Estimated by a model fitted to DFT

Compound  Symmetry  Case  Method  Remark  Result
polar orthorhombic hafnium dioxide  Pca21  Sc_Hf–W_Hf complex  ML-predicted HSE06  shallow levels aren't counted  E(−5/−7) - E_VBM 5.92 eV
4H-silicon carbide  -  Au_C–V_C complex  ML-predicted HSE06  shallow levels aren't counted  E(+1/0) - E_VBM 1.53 eV
cubic scandium(III) oxide  -  Cl_O–V_Sc complex  surrogate HSE06  shallow levels aren't counted  E(+1/0) - E_VBM 1.29 eV
molybdenite (molybdenum(IV) sulfide)  P63/mmc  Nb_Mo–Sc_Mo complex  ML-predicted HSE06  shallow levels aren't counted  E(−2/−3) - E_VBM 1.02 eV
quartz (silicon dioxide)  P3221  Nb_Si–N_i complex  estimated HSE06  shallow levels aren't counted  E(0/−1) - E_VBM 6.23 eV
sapphire (aluminium oxide)  -  C_Al–Li_Al complex  surrogate HSE06  shallow levels aren't counted  E(+1/0) - E_VBM 1.21 eV